Estimates for ideal, clean interfaces

Compound & Theory & Remark & Result \\
\hline
La(111) on TaSi2(0001) (C40 structure) & surrogate r²SCAN+rVV10 & this method has passed no lab check, and failed one on pairs that react & separation work 3 J/m² \\
Pd$_{7}$Se$_{2}$ (001) [P2$_{1}$/c] grown on LaN (100) [Fm$\bar{3}$m] & surrogate r²SCAN+rVV10 & this method failed a lab check: work of separation & ideal work of separation (W$_{sep}$) 2.17 J/m² \\
Cr(110) on NaF(110) (rock salt structure) & surrogate r²SCAN+rVV10 & this method failed a lab check: a work of adhesion's change between two substrates & separation work 0.83 J/m² \\
LaCu$_{2}$ (10$\bar{1}$0) [P6/mmm] grown on AuSn (0001) [P6$_{3}$/mmc] & surrogate r²SCAN+rVV10 & - & ideal work of separation (W$_{sep}$) 3.09 J/m² \\
WC (11$\bar{2}$0) [P$\bar{6}$m2] grown on Ar (111) [Fm$\bar{3}$m] & surrogate r²SCAN+rVV10 & this method failed a lab check: work of separation & ideal work of separation (W$_{sep}$) 0.15 J/m² \\
PrB$_{6}$ (111) [Pm$\bar{3}$m] grown on NdGa$_{2}$ (10$\bar{1}$1) [P6/mmm] & surrogate r²SCAN+rVV10 & - & ideal work of separation (W$_{sep}$) 1.73 J/m² \\
Ta (110) [Im$\bar{3}$m] grown on CaSnO$_{3}$ (010) [Pnma] & surrogate r²SCAN+rVV10 & this method failed a lab check: work of separation & ideal work of separation (W$_{sep}$) 3.99 J/m² \\
NiSb (10$\bar{1}$0) [P6$_{3}$/mmc] grown on PrB$_{6}$ (111) [Pm$\bar{3}$m] & surrogate r²SCAN+rVV10 & - & ideal work of separation (W$_{sep}$) 0.92 J/m² \\
AgScSe$_{2}$ (10$\bar{1}$2) [P$\bar{3}$m1] grown on BaSi$_{2}$O$_{5}$ (100) [Pnma] & surrogate r²SCAN+rVV10 & - & ideal work of separation (W$_{sep}$) 0.56 J/m² \\
I4/mcm Mo2B(001) on P63mc InN(10-10) & surrogate r²SCAN+rVV10 & this method failed a lab check: work of separation & ideal work of separation (W$_{sep}$) 3.16 J/m² \\
IrSi (010) [Pnma] grown on Ho (0001) [P6$_{3}$/mmc] & surrogate r²SCAN+rVV10 & - & ideal work of separation (W$_{sep}$) 4.03 J/m² \\
NiSi$_{2}$ (111) (fluorite type)–Ir (111) interface & surrogate r²SCAN+rVV10 & this method has passed no lab check, and failed one on pairs that react & separation work 4.25 J/m² \\
Fe (110) [Im$\bar{3}$m] grown on Cr$_{3}$C (011) [Pnma] & surrogate r²SCAN+rVV10 & - & ideal work of separation (W$_{sep}$) 5.27 J/m² \\
ZnSe (111)B [F$\bar{4}$3m] grown on MgBr$_{2}$ (0001) [P$\bar{3}$m1] & surrogate r²SCAN+rVV10 & - & ideal work of separation (W$_{sep}$) 0.28 J/m² \\
ThNi$_{2}$ (10$\bar{1}$0) [P6/mmm] grown on RbTbS$_{2}$ (10$\bar{1}$4) [R$\bar{3}$m] & surrogate r²SCAN+rVV10 & this method failed a lab check: work of separation & ideal work of separation (W$_{sep}$) 1.64 J/m² \\
BiVO$_{4}$ (010) [C2/c] grown on K$_{2}$SnCl$_{6}$ (100) [Fm$\bar{3}$m] & surrogate r²SCAN+rVV10 & - & ideal work of separation (W$_{sep}$) 0.3 J/m² \\